Properties predicted by machine learning for real and hypothetical materials (not simulated directly).

film of Pt (001) on Ta3N5 (011) (pseudobrookite structure) by ML-r²SCAN+rVV10 with HSE06 band edges → n-type Schottky barrier 0.6 eV
Ba6Sr9Er5Ni5O30 (P1), Ni–Er antisite pair, charge: 0 by ML-r²SCAN+U → site-exchange energy for two neighboring atoms 1.4 eV
film of Mo2N (101) on LaCuOSe (102) by ML-r²SCAN+rVV10 (remark: this method failed a lab check) → work of separation per unit area 2.4 J m-2
amorphous B45Mn34Ca21 oxide by ML-r²SCAN+rVV10 (remark: a learned potential made the glass) → ΔE_form -2.4 eV/atom
LaSi contact to GaAs (100) by ML-r2SCAN → specific interfacial energy -0.8 J m-2
WO(MoO4)2 (P2_1/c), (0 1 0) surface plane, from the bulk band edges by ML-HSE06 → IP 9.2 eV
ML TiS3 in contact with Zr (0001) by ML-r²SCAN+rVV10 with HSE06 band edges (remark: this method failed a lab check) → n-type Schottky barrier 0.0 eV
AlGaN (Al fraction 0.375)–In0.3125Al0.25Ga0.4375N heterointerface (substrate: AlN(0001)) by ML-HSE06+SOC (remark: this method failed a lab check) → conduction band lineup (In0.3125Al0.25Ga0.4375N measured from Al0.375Ga0.625N) -1.1 eV
Mn2Fe2MoCl8F4 (C2/c) by ML-HSE06 → predicted Eg 3.1 eV
non-crystalline Si0.61Al0.34Ti0.05O1.83 by ML-r2SCAN (remark: a learned potential made the glass) → energy of formation per atom -3.0 eV/atom
In (I4/mmm), dilute Mg solute by ML-r2SCAN → heat of solution ΔH_sol from the pure element 0.0 eV
I-4 Cu2ZnSnS4(100) on Ima2 Sr2In2O5(100) by ML-r²SCAN+rVV10 (remark: this method failed a lab check) → work of separation per unit area 2.1 J m-2
non-crystalline P48S40Sb12 by ML-r²SCAN with HSE06's shift (remark: a learned potential made the glass; this method failed a lab check) → predicted optical gap E_opt from Tauc extrapolation 1.6 eV
non-crystalline Si0.68Al0.16La0.16O1.84 by an ML model of a learned potential → mass density (ρ) 3.0 g/cm3
GeIrO4 (Cmmm), (2 0 1) surface plane by ML-RPBE → ΔE_ads(OH) at the RPBE level 0.4 eV
Cu2ZnSiTe4 (I-42m), neutral vacancy on the Te sublattice (V_Te), Te-rich growth conditions by ML-r²SCAN+rVV10 → defect formation enthalpy ΔHf 2.6 eV
BiGaO3–KSbO3 heterointerface (substrate: LSAT(001)) by an ML model of a dielectric-dependent hybrid+SOC (remark: this method failed a lab check) → conduction band lineup (KSbO3 measured from BiGaO3) -2.8 eV
Ti2AlN (P63/mmc), Al and Ti on each other's sites, charge: 0 by ML-r2SCAN → site-exchange energy for two neighboring atoms 2.8 eV
non-crystalline Ta0.5Mg0.35Hf0.15O1.9 by ML-r²SCAN+rVV10 (remark: a learned potential made the glass) → ΔE_form -3.1 eV/atom
Hf2Ga3 on AlAs(110) by ML-r2SCAN → specific interfacial energy 1.0 J m-2
BaLa2ZnTe5 (I4/mcm), (1 0 0) surface plane, from the bulk band edges by ML-HSE06 → IP 5.3 eV
HfPd2Al2 (I4/mmm) by ML-r2SCAN → predicted Eg 0.0 eV
KCrTeO6 (P312) by ML-r2SCAN (remark: without LO-TO splitting) → top zone-centre optical mode 717 cm^-1
Sr2RhZn2As3 (P6_3/mmc) by ML-r2SCAN → ΔHf -0.9 eV/atom